# Properties predicted by machine learning for materials that may not exist

We ran ML-hybrid DFT (HSE06) on a Ca self-interstitial in SrCaGe in Pnma (remark: further charges may be stable) and found that its E(+1/0) - E_VBM is 0.87 eV.
We ran ML-r2SCAN+rVV10 on Pt(111) deposited on NiGe(210) (remark: this method failed a lab check) and found that its interfacial work of separation is 3.22 J m-2.
When ScRhGe3 in I4mm is calculated with ML-DFT (PBEsol), the estimated energy gap is 0.00 eV.
When ZrN(100)/ML WSi2N4 is calculated with ML-r2SCAN+rVV10, the unrelaxed work of adhesion is 0.61 J m-2.
When YTa4Ge4AuSe4 in Cmmm is calculated with ML-DFT (PBEsol), the ΔE_f is -0.67 eV per atom.
When monolayer arsenene on Ir(110) is calculated with ML-r2SCAN+rVV10 with HSE06 band edges (remark: this method failed a lab check), the n-SBH is 0.93 eV.
We ran ML-DFT (r2SCAN) on the (131) surface of Lu4B8Ru3W in C2/m and found that its work function φ is 3.97 eV.
We ran ML-r2SCAN+rVV10 on two-layer MgAsSe3 (remark: this method failed a lab check) and found that its work of adhesion is 0.242 J m-2.
When Re3Pd5 in P4/mmm is calculated with ML-DFT (r2SCAN), the G is 109 GPa.
We ran ML-r2SCAN+rVV10 with HSE06 band edges on Ru(0001)/ML HfS2 (remark: this method failed a lab check) and found that its n-SBH is 0.41 eV.
We ran ML-r2SCAN, quasi-harmonic to first order on CuAgGe2Au4 in P-42m and found that its r²SCAN orientation-averaged coefficient of linear thermal expansion at room temperature is 19.0 ppm/K.
When the junction between GaP0.0625As0.9375 and GaSb0.375P0.625, (001) orientation, at the in-plane lattice constant of GaAs is calculated with ML-HSE06+SOC (remark: this method failed a lab check), the E_c(GaP0.625Sb0.375) - E_c(GaAs0.9375P0.0625) is 0.32 eV.
When a-Hf–Al–Zr–O (27.3 at.% Hf, 4.4 at.% Al, 2.4 at.% Zr and 65.9 at.% O) is calculated with ML-DFT (r2SCAN) (remark: a learned potential made the glass), the static relative permittivity ε_r is 18.4.
When Ta2Co on Ge(111) is calculated with ML-r2SCAN with HSE06 band edges (remark: this method failed a lab check), the n-SBH is 0.59 eV.
We ran ML-hybrid DFT (HSE06) on Ta2V3Mn in P63/mmc and found that its estimated energy gap is 0.00 eV.
When BiScSe3 (100) in Pnma is calculated with an ML model of the study of adsorption in HSE06 (starting from r2SCAN+rVV10's structures), the energy of adsorption of CO from the Heyd–Scuseria–Ernzerhof (HSE06) functional is -0.26 eV.
When NaLiCrMoO7 in P21/c is calculated with ML-r2SCAN+rVV10, the estimated energy gap is 3.15 eV.
When a substitutional Be impurity at the Al site in AlPO4 in P3121 is calculated with ML-r2SCAN with HSE06 band edges (remark: further charges may be stable), the E(0/-1) - E_VBM is 2.53 eV.
We ran ML-hybrid DFT (HSE06) on V4Si2W3O18 (110) in C2/m (from the bulk band edges) and found that its VBM depth below vacuum is 6.17 eV.
When NbPd amorphous alloy (atomic ratio Nb:Pd = 66:34) is calculated with ML-DFT (r2SCAN) (remark: a learned potential made the glass; the modulus is about 15% above a fully relaxed glass's), the Young's modulus (Y) is 111 GPa.
We ran ML-r2SCAN+rVV10 with HSE06 band edges on rhombohedral GeTe(11-20) on a MgBr2(0001) substrate, lattice match 2 and found that its E_v(GeTe) - E_v(MgBr2) is 3.27 eV.
We ran ML-r2SCAN+rVV10 on BaInSb (110) in P4/nmm and found that its surface energy per unit area is 0.43 J m-2.
When Sc(0001) deposited on Sr-terminated SrZrO3(101) is calculated with ML-r2SCAN+rVV10 with HSE06 band edges, the n-SBH is 0.64 eV.
We ran ML-r2SCAN+rVV10 on Bi(0001) on YPO4(100) (zircon structure) (remark: this method failed a lab check) and found that its interfacial work of separation is 0.34 J m-2.